Neural-network predictions for known or invented materials (not first-principles results)

## Cu$_{3}$Se$_{3}$Y (space group P-3, trigonal)
ML-r2SCAN results
remark: without LO-TO splitting
highest Γ-point phonon frequency: 212 cm^-1

## LaMn(CO3)2 (space group P-3)
ML-r2SCAN+U results
remark: without LO-TO splitting
highest Γ-point phonon frequency: 1429 cm^-1

## Tm2O3 (space group Ia-3)
ML-r2SCAN results
remark: without LO-TO splitting
highest Γ-point phonon frequency: 610 cm^-1

## Al$_{3}$ClK$_{4}$O$_{12}$Si$_{3}$ (space group Pmma, orthorhombic)
ML-r2SCAN results
remark: without LO-TO splitting
highest Γ-point phonon frequency: 1136 cm^-1

## Cs2TlVBr6 (space group Fm-3m)
ML-r2SCAN+U+rVV10 results
remark: without LO-TO splitting
highest Γ-point phonon frequency: 230 cm^-1

## Al$_{2}$Na$_{2}$STe$_{3}$ (space group C2, monoclinic)
ML-r2SCAN results
remark: without LO-TO splitting
highest Γ-point phonon frequency: 419 cm^-1

## Hf2SiO6 (space group C2/c)
ML-r2SCAN results
remark: without LO-TO splitting
highest Γ-point phonon frequency: 988 cm^-1

## Au$_{3}$Th (space group Pmmn, orthorhombic)
ML-r2SCAN results
remark: without LO-TO splitting
highest Γ-point phonon frequency: 134 cm^-1

## CoCu$_{2}$F$_{9}$ (space group Ccce, orthorhombic)
ML-r2SCAN+U results
remark: without LO-TO splitting
highest Γ-point phonon frequency: 647 cm^-1

## CaSe$_{2}$ (space group Pa-3, cubic)
ML-r2SCAN results
remark: without LO-TO splitting
highest Γ-point phonon frequency: 258 cm^-1

## hafnium pyrophosphate (space group P2$_{1}$/c, monoclinic)
ML-r2SCAN results
remark: without LO-TO splitting
highest Γ-point phonon frequency: 1290 cm^-1

## Ba$_{3}$Fe$_{2}$O$_{8}$Zr (space group P-3m1, trigonal)
ML-r2SCAN+U results
remark: without LO-TO splitting
highest Γ-point phonon frequency: 816 cm^-1

## Al$_{6}$In$_{2}$Mg$_{5}$S$_{21}$Zn$_{4}$ (space group R-3m, rhombohedral)
ML-r2SCAN results
remark: without LO-TO splitting
highest Γ-point phonon frequency: 494 cm^-1

## BrMn(SeO4)2 (space group R-3)
ML-r2SCAN+U results
remark: without LO-TO splitting
highest Γ-point phonon frequency: 924 cm^-1

## Sc4AsIr3S4 (space group P1)
ML-r2SCAN results
remark: without LO-TO splitting
highest Γ-point phonon frequency: 363 cm^-1

## Ta2O2(SO4)3 (space group Pna21)
ML-r2SCAN+U results
remark: without LO-TO splitting
highest Γ-point phonon frequency: 1359 cm^-1